# Learned estimates of DFT results for known or invented materials (not calculations)

Crystal, Space group, Case, Theory, Ionization potential (IP) [eV]
LiBiSiS4, P4/nnc, "(100) slab, from the bulk band edges", ML-DFT-r2SCAN, 6.58